Estimates for ideal, clean interfaces

| formula | functional | remark | work of separation [J/m²] |
|---|---|---|---|
| I-4 Zr3Te(110) on Pnnm FeAs2(010) | ML-r²SCAN+rVV10 | this method failed a lab check: work of separation | 3.23 |
| P6_3/mmc PtSb (10-11) grown on P6_3/mmc TiSe (10-10) | ML-r²SCAN+rVV10 | - | 1.45 |
| Nb (110)/RuB2 (210) interface | ML-r²SCAN+rVV10 | this method has passed no lab check, and failed one on pairs that react | 4.55 |
| Fm-3m YH2 (111) grown on P6_3/mmc BaAgSb (0001) | ML-r²SCAN+rVV10 | this method failed a lab check: work of separation | 0.34 |
| P2_1/m ZrTe3 (001) grown on P-6m2 WN (0001) | ML-r²SCAN+rVV10 | - | 1.86 |
| I4_1/amd Sn (110) grown on Pnma IrSi (011) | ML-r²SCAN+rVV10 | - | 1.85 |
| Im-3m Fe (100) grown on P6_3/mcm Mn5Ge3 (10-10) | ML-r²SCAN+rVV10 | - | 3.35 |
| Fd-3m LaRh2 (100) grown on P-3m1 Sb2Te (0001) | ML-r²SCAN+rVV10 | - | 2.15 |
| Cmce KO (110) grown on Fm-3m KH (100) | ML-r²SCAN+rVV10 | - | 0.38 |
| R-3m B6As(10-11) on F-43m GaN(110) | ML-r²SCAN+rVV10 | - | 3.19 |
| P6_3/mcm Sc5Ge3 (10-10) grown on P6_3/mmc PdTe (10-10) | ML-r²SCAN+rVV10 | - | 2.54 |
| Ir (111)/Sc-terminated ScB2 (11−21) interface | ML-r²SCAN+rVV10 | this method has passed no lab check, and failed one on pairs that react | 3.45 |